Machine-learning estimates, not calculations

At the ML-estimated HSE06 hybrid DFT level, a complex of interstitial vanadium and a Zr substitutional on Hf in ferroelectric orthorhombic HfO2 (remark: shallow levels aren't counted) shows a (2-/3-) defect level above the top of the valence band of 5.69 eV.